{"formula": "Al5AgSe8", "sg": "F-43m", "case": "neutral missing Se atom, Se-rich", "xc": "ML-r2SCAN+rVV10", "defect formation energy [eV]": 2.0}
{"formula": "Pd2Pt3Rh3Se4", "sg": "P-3m1", "case": "neutral missing Pt atom, Pt-rich", "xc": "ML-r2SCAN+rVV10", "defect formation energy [eV]": 0.9}
{"formula": "Hf4Fe3Zn", "sg": "P4/mmm", "case": "neutral Fe vacancy, Fe-rich", "xc": "ML-DFT (r2SCAN)", "defect formation energy [eV]": 1.3}
{"formula": "ZrGa15Ge3Te6As10", "sg": "P21/c", "case": "neutral As vacancy, As-rich", "xc": "ML-r2SCAN+rVV10", "defect formation energy [eV]": 2.6}
{"formula": "MoCu3O6", "sg": "Ia-3", "case": "neutral missing Mo atom, Mo-rich", "xc": "ML-DFT (r2SCAN)", "defect formation energy [eV]": 11.2}
{"formula": "VRhP", "sg": "Pnma", "case": "neutral Rh vacancy, Rh-rich", "xc": "ML-DFT (r2SCAN)", "defect formation energy [eV]": 2.1}
{"formula": "AlCoFe14", "sg": "Cmmm", "case": "neutral missing Al atom, Al-rich", "xc": "ML-DFT (r2SCAN)", "defect formation energy [eV]": 2.9}
{"formula": "HgLaP", "sg": "Pnma", "case": "neutral missing Hg atom, Hg-rich", "xc": "ML-DFT (r2SCAN)", "defect formation energy [eV]": 0.4}
{"formula": "Li3Sb17S27", "sg": "P1", "case": "neutral S vacancy, S-rich", "xc": "ML-r2SCAN+rVV10", "defect formation energy [eV]": 1.0}
{"formula": "MgSm2S4", "sg": "Fd-3m", "case": "neutral missing S atom, S-rich", "xc": "ML-r2SCAN+rVV10", "defect formation energy [eV]": 4.7}
{"formula": "ScAgO2", "sg": "Pna21", "case": "neutral missing Sc atom, Sc-rich", "xc": "ML-DFT (r2SCAN)", "defect formation energy [eV]": 11.5}
{"formula": "Sc2O3", "sg": "P-421c", "case": "neutral Sc vacancy, Sc-rich", "xc": "ML-DFT (r2SCAN)", "defect formation energy [eV]": 12.6}
{"formula": "WGeIr2", "sg": "Cmcm", "case": "neutral missing Ge atom, Ge-rich", "xc": "ML-DFT (r2SCAN)", "defect formation energy [eV]": 1.5}
{"formula": "Al4Ca2SiTe6O4", "sg": "P21", "case": "neutral missing O atom, O-rich", "xc": "ML-DFT (r2SCAN)", "defect formation energy [eV]": 5.6}
{"formula": "Au2CuAl", "sg": "P4/mmm", "case": "neutral Cu vacancy, Cu-rich", "xc": "ML-DFT (r2SCAN)", "defect formation energy [eV]": 0.2}
{"formula": "MnNiAsO6", "sg": "P-31c", "case": "neutral missing Ni atom, Ni-rich", "xc": "ML-r2SCAN+U", "defect formation energy [eV]": 5.3}